Compound & Symmetry & System & Method & Result \\
\hline
Mn3Cu3Sn8O28 & C2/m & - & ML-DFT (r2SCAN) & states at Fermi level 0.116 per eV per atom \\
Ba$_{4}$Al$_{9}$BPO$_{2}$ & No. 63 & - & ML-r2SCAN+rVV10 & colour CIELAB (L*) 73.9 \\
Na$_{2}$FeCoSe$_{4}$O$_{16}$ & No. 7 & - & ML-r2SCAN+U & predicted gap slope with log volume 0.27 eV \\
niobium nickel germanide (NbNiGe$_{4}$) & No. 5 & - & ML-DFT (r2SCAN) & size of the spin polarisation at Fermi level 2.0 % \\
Mg$_{2}$(SO$_{4}$)S & No. 33 & - & ML-DFT (r2SCAN) & refractive index 1.68 \\
NaSb$_{2}$F$_{7}$·H$_{2}$O & No. 14 & T = 300 K & ML-DFT (r2SCAN) & lattice thermal conductivity (c) 0.85 W/(m K) \\
cesium rubidium iodide (CsRbI$_{2}$) & No. 26 & - & ML-r2SCAN+rVV10 shifted to the HSE06 gap & onset of direct absorption at 1 per μm 4.89 eV \\
CuBe2BTe4 & I-42m & - & ML-r2SCANh & density 5.71 g/cm³ \\